Approximate values from a learned model for materials that may not exist (not simulated directly)

At the ML-r2SCAN with hybrid band edges level, an amorphous Zr0.4Ti0.6O2/germanium stack (remark: a learned potential made the glass; this method failed a lab check) shows a conduction band offset (CBO, Ti0.6Zr0.4O2 relative to Ge) of 1.37 eV.